To the reader: each result here is what a machine-learned model estimates the named functional would give, not a calculation or measurement. Some random noise has been added.

With exchange and correlation described by ML-estimated r2SCAN, the bulk-to-interface transfer energy (dopant energy at the best interface site minus that in the semiconductor) for an interstitial Mo atom at the interface that Ge (001) forms with YB2 (remark: an idealized interface) is -2.59 eV.
Result for an interface between V3Si and Ge (110) containing substitutional Ga on the Ge site (remark: an idealized interface), ML-estimated r2SCAN level, energy of segregation (dopant at the optimal interface site minus dopant in the semiconductor): -0.75 eV.
Note on In on the Si sublattice at the junction of TiAl2 and Si (001) (remark: an idealized interface): segregation energy (dopant energy at the best interface site minus that inside the semiconductor) with ML-estimated r2SCAN is -1.1 eV.
Within the ML-estimated r2SCAN approximation, the interface segregation energy for amorphous Sc0.9Al0.1O1.5 on Si (001) with an extra F atom between lattice sites at the interface (remark: an idealized interface; a learned potential made the glass) takes the value -2.3 eV.
Density functional theory with ML-estimated r2SCAN puts the interface segregation energy for Sb at a site normally held by Si at the Ti (hcp)/Si (110) interface (remark: an idealized interface) at about -1.0 eV.
For a single H interstitial at the interface of Mg on Ge (001) (remark: an idealized interface), the best-site segregation energy (interface minus semiconductor interior) expected from ML-estimated r2SCAN is about -1.6 eV.
Q: What is the ML-estimated r2SCAN best-site segregation energy (interface minus semiconductor interior) for amorphous Tm0.9Zn0.1O1.45 on Ge (001) with the Sb_Ge substitutional defect at the interface (remark: an idealized interface; a learned potential made the glass)? A: -1.9 eV.
We report the ML-estimated r2SCAN interface segregation energy (referenced to the dopant inside the semiconductor, negative if the best interface site attracts it) for an interface between HfGe2 and Si (110) containing Bi on a host lattice site (remark: an idealized interface) as about -1.3 eV.
In the ML-estimated r2SCAN description of the amorphous SixGe1−xO2 (x = 0.7)/Si (001) interface with interstitial Ta (remark: an idealized interface; a learned potential made the glass), the bulk-to-interface segregation energy is -1.65 eV.
The ML-estimated r2SCAN number for the segregation energy (best interface site versus semiconductor bulk, negative values favour pile-up) of Zn at a site normally held by Si at the interface between amorphous Ta0.8Zr0.2O2.4 and SiGe3 (001) (remark: an idealized interface; a learned potential made the glass) is -0.18 eV.
We consider the Au_i defect at the interface of amorphous Sc0.8Y0.2O1.5 on Si (001) (remark: an idealized interface; a learned potential made the glass), for which the ML-estimated r2SCAN interfacial dopant segregation energy is about -1.1 eV.
This section concerns one Ga atom in place of a host Ge atom at the interface of Zr2Si (relaxed from COD 2310931) on Ge (001) (remark: an idealized interface), whose segregation energy (negative when the best interface site is more stable than a site inside the semiconductor) in ML-estimated r2SCAN is -0.6 eV.
The best-site segregation energy that ML-estimated r2SCAN assigns to a single Co interstitial at the interface between CuSe2 (relaxed from COD 4105298) and Ge (111) (remark: an idealized interface) is about -1.89 eV.
The ML-estimated r2SCAN functional places the interfacial segregation energy (energy at the preferred interface site, taking the semiconductor interior as zero) for one Ti atom in an interstitial position located at the SiGe (110)/Ru2Si (Co2Si type) boundary (remark: an idealized interface) at -2.4 eV.
Density functional theory with ML-estimated r2SCAN puts the dopant segregation energy (positive if the dopant prefers the semiconductor interior to every interface site) for the Ge-on-Si substitution at the buried interface of Ag (fcc)-covered Si (110) (remark: an idealized interface) at about 0.35 eV.
Modelling N occupying one Si site placed at the Sc3Si5 (AlB2 type with ordered vacancies)-on-Si (001) interface (remark: an idealized interface) with ML-estimated r2SCAN, one finds that the segregation energy per dopant atom is -3.03 eV.
